Properties predicted by machine learning (not first-principles results)

When a hexagonal Pt2B (0001)/hexagonal MoC (10-10) junction, coincidence cell 2 is calculated with ML-r²SCAN+rVV10 (remark: this method failed a lab check), the work of separation is 4.2 J m-2. When an orthorhombic Ag3PSe4 (010)/cubic SrF2 (111) junction is calculated with ML-r²SCAN+rVV10 (remark: this method failed a lab check), the work of separation is 0.3 J m-2. We ran ML-r²SCAN+rVV10 on Fm-3m NbN(100) on I-42d CuAlSe2(101) (remark: this method failed a lab check) and found that its work of separation is 1.0 J m-2. We ran ML-r²SCAN+rVV10 on F-43m AlAs(110) on P63mc BeO(10-10), fit 3 (remark: this method failed a lab check) and found that its work of separation is 0.5 J m-2. When a trigonal BaSb2O6 (11-20)/hexagonal AuSn (10-10) junction is calculated with ML-r²SCAN+rVV10 (remark: this method failed a lab check), the work of separation is 1.1 J m-2. We ran ML-r²SCAN+rVV10 on a hexagonal Dy (0001)/tetragonal TlInTe2 (110) junction (remark: this method failed a lab check) and found that its work of separation is 1.7 J m-2. We ran ML-r²SCAN+rVV10 on Fd-3m MgRh2O4(100) on Pm-3m MgAu(111) (remark: this method failed a lab check) and found that its work of separation is 3.6 J m-2. We ran ML-r²SCAN+rVV10 on a trigonal Te (10-10)/trigonal ZrS2 (0001) junction (remark: this method failed a lab check) and found that its work of separation is 0.3 J m-2. We ran ML-r²SCAN+rVV10 on a hexagonal LaSeF (10-10)/cubic YB12 (100) junction (remark: this method failed a lab check) and found that its work of separation is 1.0 J m-2. We ran ML-r²SCAN+rVV10 on a cubic NaBr (100)/cubic SiGe (110) junction (remark: this method failed a lab check) and found that its work of separation is 0.2 J m-2. We ran ML-r²SCAN+rVV10 on a hexagonal MnTe (0001)/α-SeO2 (100) junction (remark: this method failed a lab check) and found that its work of separation is 0.4 J m-2. When a cubic La (111)/monoclinic HfZrO4 (001) [ferroelectric hafnia (100)] junction is calculated with ML-r²SCAN+rVV10 (remark: this method failed a lab check), the work of separation is 2.1 J m-2. When P4/nmm BiOI(001) on Fm-3m LiH(100) is calculated with ML-r²SCAN+rVV10 (remark: this method failed a lab check), the work of separation is 0.2 J m-2. When a hexagonal MoTe2 (0001)/orthorhombic AlTaO4 (010) junction is calculated with ML-r²SCAN+rVV10 (remark: this method failed a lab check), the work of separation is 0.4 J m-2. When a TiSi2 (010) (Cmcm)/orthorhombic Mg2SiO4 (100) junction is calculated with ML-r²SCAN+rVV10 (remark: this method failed a lab check), the work of separation is 1.2 J m-2. We ran ML-r²SCAN+rVV10 on a trigonal Sb2Te (0001)/rhombohedral KLuS2 (10-11) junction (remark: this method failed a lab check) and found that its work of separation is 0.2 J m-2. We ran ML-r²SCAN+rVV10 on a cubic SiC2N4 (110)/trigonal IrGe4 (0001) junction (remark: this method failed a lab check) and found that its work of separation is 0.6 J m-2. We ran ML-r²SCAN+rVV10 on F-43m InSb(110) on P21/c LaTaO4(011) (remark: this method failed a lab check) and found that its work of separation is 0.5 J m-2. When Fddd TiSi2(111) on Fm-3m SnTe(100) is calculated with ML-r²SCAN+rVV10 (remark: this method failed a lab check), the work of separation is 0.8 J m-2. When P63/mmc Ru(0001) on Fm-3m MgS(100) is calculated with ML-r²SCAN+rVV10 (remark: this method failed a lab check), the work of separation is 1.4 J m-2. When a fcc Pt (110)/cubic ZnSe2 (100) junction is calculated with ML-r²SCAN+rVV10 (remark: this method failed a lab check), the work of separation is 2.1 J m-2. We ran ML-r²SCAN+rVV10 on Pnma LaScO3(100) on Fm-3m LaSe(100) (remark: this method failed a lab check) and found that its work of separation is 1.3 J m-2. We ran ML-r²SCAN+rVV10 on a rhombohedral Y6WO12 (10-11)/tetragonal BaAl2Te4 (100) junction (remark: this method failed a lab check) and found that its work of separation is 0.7 J m-2. When Pm-3m CsBr(110) on C2/c Ta2O5(100) is calculated with ML-r²SCAN+rVV10 (remark: this method failed a lab check), the work of separation is 0.4 J m-2. When a tetragonal Pb2ZrTiO6 (110) [perovskite (100)]/rhombohedral Bi2Se3 (0001) junction is calculated with ML-r²SCAN+rVV10 (remark: this method failed a lab check), the work of separation is 0.4 J m-2. We ran ML-r²SCAN+rVV10 on Fm-3m ZrO2(110) on Cmcm Ta3N5(110) (remark: this method failed a lab check) and found that its work of separation is 2.2 J m-2. We ran ML-r²SCAN+rVV10 on a rhombohedral Ni3C (10-14)/hexagonal C (0001) junction (remark: this method failed a lab check) and found that its work of separation is 1.0 J m-2. We ran ML-r²SCAN+rVV10 on Fm-3m CsF(100) on I-42d CuInS2(110) (remark: this method failed a lab check) and found that its work of separation is 0.4 J m-2. We ran ML-r²SCAN+rVV10 on a rhombohedral ZnSnF6 (01-12)/tetragonal W5Si3 (100) junction (remark: this method failed a lab check) and found that its work of separation is 1.2 J m-2. When Pm-3m ScF3(100) on Cmcm ZrSi(010) is calculated with ML-r²SCAN+rVV10 (remark: this method failed a lab check), the work of separation is 0.9 J m-2. We ran ML-r²SCAN+rVV10 on a cubic LaMg (100)/tetragonal CdSnAs2 (110) junction (remark: this method failed a lab check) and found that its work of separation is 2.5 J m-2. When a γ′-Cu3Al (001)/cubic Ca3BiN (100) junction is calculated with ML-r²SCAN+rVV10 (remark: this method failed a lab check), the work of separation is 1.6 J m-2.